Task: estimate the ML-DFT (PBEsol) result for the (10$\bar{1}$4) face of InFe$_{5}$Pd$_{6}$Pt$_{4}$ (space group R$\bar{3}$).
Answer: surface energy γ 1.98 J m⁻²